Within ML-hybrid DFT (HSE06), the (10-11) surface of NaErS2 in R-3m (from the bulk band edges) (remark: 4f levels left out) is found to have an ionization potential (IP) of 5.73 eV.
monoclinic Br2FHRb4 in P2/m, monoclinic was studied in ML-r2SCAN+rVV10, where its average electron effective mass equals 0.72 mₑ.
Within ML-RPBE, a (100)-oriented surface of monoclinic CoDy2Si2 in C2/m, monoclinic is found to have an E_ads(Cl) from RPBE of -2.50 eV.
rhombohedral Al7Ga3N6O12Si3 in R3m, rhombohedral was studied in ML-DFT (r2SCAN), where its low-frequency dielectric constant equals 7.9.
Within ML-DFT (r2SCAN), a (211)-oriented surface of cubic Au3Sn7 in Im-3m, cubic is found to have an E_vac − E_F of 4.26 eV.
Within ML-DFT (r2SCAN), 79TeO2-21PbO glass (mol%) (remark: a learned potential made the glass) is found to have an ε_s of 23.4.
Within ML-DFT (r2SCAN), the neutral Mn vacancy in orthorhombic GeMnYb in Pnma, orthorhombic (manganese-rich environment) is found to have a formation enthalpy of 1.01 eV.
47.1Ga2O3-52.9ZnO glass (mol%) was studied in ML-r2SCAN+rVV10 (remark: a learned potential made the glass), where its elastic modulus equals 101 GPa.
Within ML-r2SCAN with HSE06's shift, Si0.86Al0.14O1.681N0.166 glass (remark: a learned potential made the glass; this method failed a lab check) is found to have an estimated Tauc-plot optical bandgap of 6.51 eV.
HfZrAg2SeO7 in C2/m was studied in ML-DFT (r2SCAN), where its electronic dielectric permittivity ε_el (r2SCAN meta-GGA) equals 5.09.
Within ML-hybrid DFT (HSE06), orthorhombic O6PbRa2Ti in Amm2, orthorhombic is found to have an estimated VBM–CBM gap of 2.03 eV.
The (001) surface of ZrNi5Al2 in I4/mmm was studied in ML-DFT (r2SCAN), where its E_vac − E_F equals 4.35 eV.
Si0.63Mg0.32Ti0.05O1.533N0.098 glass was studied in ML-DFT (r2SCAN) (remark: a learned potential made the glass), where its ΔE_f equals -2.80 eV per atom.
Within ML-DFT (r2SCAN), the (010) surface of Ta2Se2O9 in Cc (from the bulk band edges) is found to have an ionization potential (IP) of 8.38 eV.
Si0.78Mg0.14Y0.08O1.687N0.089 glass was studied in ML-hybrid DFT (HSE06) (remark: a learned potential made the glass), where its estimated bandgap with tail states equals 5.20 eV.
orthorhombic LiNbO4Rb2 in Cmc21, orthorhombic was studied in ML-DFT (r2SCAN), where its effective mass of holes equals 10.3 mₑ.
Within ML-DFT (r2SCAN), C5H6N2S in C2/c is found to have a bulk elastic modulus of 11.6 GPa.
Within ML-HSE06 with spin–orbit coupling, HgxCd1−xS (x = 0.1875)/Hg0.25Zn0.625Cd0.125S0.5Te0.5 on a (001) Al0.625Ga0.375As0.4375Sb0.5625 substrate (remark: this method failed a lab check) is found to have a valence-band offset (Hg0.1875Cd0.8125S minus Hg0.25Zn0.625Cd0.125S0.5Te0.5) of -0.87 eV.
PtCoO2 (01−12) (delafossite structure) covered by Cd (0001) was studied in ML-r2SCAN+rVV10 (remark: this method failed a lab check), where its work of separation equals 1.49 J/m².
triclinic Cl8Cu2KV in P-1, triclinic was studied in ML-r2SCAN+U+rVV10, where its effective mass of holes equals 6.3 mₑ.
Within ML-r2SCAN with HSE06 band edges, FeNi on AlGaSb2(001) (remark: this method failed a lab check) is found to have a barrier height Φ_Bn of 0.49 eV.
Within ML-DFT (r2SCAN), rhombohedral B36Sc17V in R-3m, rhombohedral is found to have an estimated VBM–CBM gap of 0.00 eV.
Within ML-DFT (r2SCAN), a (11-23)-oriented surface of rhombohedral AuGa3Zr2 in R-3m, rhombohedral is found to have an E_vac − E_F of 4.15 eV.
Within ML-DFT (r2SCAN), orthorhombic Au4Ca2PdPt in Amm2, orthorhombic is found to have a plasma frequency ω_p of 4.38 eV.
Zr3Ga6Fe2Se2O16 in C2/m was studied in ML-DFT (r2SCAN), where its G equals 54 GPa.
β-Al0.5In0.5GaO3/β-In0.5Ga1.5O3 on β-Ga2O3(001) was studied in an ML model of a dielectric-dependent hybrid with spin–orbit coupling (remark: this method failed a lab check), where its conduction-band offset (β-In0.5Ga1.5O3 minus β-Al0.5In0.5GaO3) equals -0.30 eV.
the CoSn2–4H-SiC (0001) interface was studied in ML-r2SCAN with HSE06 band edges (remark: this method failed a lab check), where its barrier height Φ_Bn equals 1.28 eV.
Within ML-DFT (r2SCAN), a ScW electrode on SiO2 (remark: a learned potential made the glass) is found to have an unrelaxed interfacial separation energy per unit area of 3.22 J/m².
Within ML-DFT (r2SCAN), the NbSn2–Si (111) interface, with B segregated at the interface is found to have an energy per unit interface area of 1.01 J/m².
tetragonal Au3In3Sc2 in P4/mmm, tetragonal was studied in ML-PBEsol with spin–orbit coupling, where its ρ(300 K) equals 24.2 uOhm cm.
a cubic YPd3 (111)/orthorhombic ZnSiN2 (120) Schottky contact was studied in ML-r2SCAN+rVV10 with HSE06 band edges (remark: this method failed a lab check), where its barrier height Φ_Bn equals 2.62 eV.
Within ML-r2SCAN+rVV10 with HSE06 band edges, orthorhombic LaOS (111) grown on cubic BP (110) is found to have a valence-band offset (LaOS minus BP) of 0.60 eV.